Properties predicted by machine learning (not simulated directly):

[ML-r²SCAN+rVV10 with HSE06 band edges] LiYF4(101) covered by Bi(0001): Schottky barrier to the conduction band = 4.20 eV
[ML-r²SCAN+rVV10 with HSE06 band edges] LaInO3(100) covered by Ti(0001): Schottky barrier to the conduction band = 0.61 eV
[ML-r²SCAN+rVV10 with HSE06 band edges] AlN(11−20) covered by Mo(110): Schottky barrier to the conduction band = 2.68 eV
[ML-r²SCAN+rVV10 with HSE06 band edges] HfSiO4(101) covered by Cu(001): Schottky barrier to the conduction band = 3.52 eV
[ML-r²SCAN+rVV10 with HSE06 band edges] Sn(100) on AlPO4(10−12) (berlinite structure): Schottky barrier to the conduction band = 2.65 eV
[ML-r²SCAN+rVV10 with HSE06 band edges] BeO(11−20) covered by Ag(111): Schottky barrier to the conduction band = 4.98 eV
[ML-r²SCAN+rVV10 with HSE06 band edges] Na2O(111) covered by Os(0001): Schottky barrier to the conduction band = 2.62 eV
[ML-r²SCAN+rVV10 with HSE06 band edges] MgF2(110) covered by Sn(100): Schottky barrier to the conduction band = 2.65 eV
[ML-r²SCAN+rVV10 with HSE06 band edges] Au(001) on CaWO4(001) (scheelite structure): Schottky barrier to the conduction band = 1.71 eV
[ML-r²SCAN+rVV10 with HSE06 band edges] SrMoO4(112) covered by CoAl(110): Schottky barrier to the conduction band = 0.90 eV
[ML-r²SCAN+rVV10 with HSE06 band edges] rutile-type GeO2(110) covered by CoAl(110): Schottky barrier to the conduction band = 0.74 eV
[ML-r²SCAN+rVV10 with HSE06 band edges] Si2N2O(010) covered by Co(0001): Schottky barrier to the conduction band = 4.12 eV
[ML-r²SCAN+rVV10 with HSE06 band edges] Ni(001) on SrO-ended SrTiO3(001) (cubic perovskite structure): Schottky barrier to the conduction band = 0.80 eV
[ML-r²SCAN+rVV10 with HSE06 band edges] La-terminated La2SiO5(010) covered by CuAu(101): Schottky barrier to the conduction band = 2.86 eV
[ML-r²SCAN+rVV10 with HSE06 band edges] Mo(110) on BaO(110) (rock salt structure): Schottky barrier to the conduction band = 0.02 eV
[ML-r²SCAN+rVV10 with HSE06 band edges] Nb(110) on BiOCl(001) (matlockite structure): Schottky barrier to the conduction band = -0.09 eV
[ML-r²SCAN+rVV10 with HSE06 band edges] TiAl(101) on SiO2(111) (α-cristobalite structure): Schottky barrier to the conduction band = 3.95 eV
[ML-r²SCAN+rVV10 with HSE06 band edges] YAlO3(001) covered by Ni(111): Schottky barrier to the conduction band = 3.55 eV
[ML-r²SCAN+rVV10 with HSE06 band edges] BeO(11−20) covered by Cd(0001): Schottky barrier to the conduction band = 4.54 eV
[ML-r²SCAN+rVV10 with HSE06 band edges] diamond-type C(111) covered by Pt(001): Schottky barrier to the conduction band = 3.97 eV
[ML-r²SCAN+rVV10 with HSE06 band edges] GaN(10−10) covered by TiN(001): Schottky barrier to the conduction band = 0.82 eV
[ML-r²SCAN+rVV10 with HSE06 band edges] Cu(111) on LiTaO3(10−10) (lithium niobate structure): Schottky barrier to the conduction band = 1.46 eV
[ML-r²SCAN+rVV10 with HSE06 band edges] TiN(001) on LiGaO2(100) (β-NaFeO2 structure): Schottky barrier to the conduction band = 1.07 eV
[ML-r²SCAN+rVV10 with HSE06 band edges] SnO2(110) covered by Fe(110): Schottky barrier to the conduction band = -0.28 eV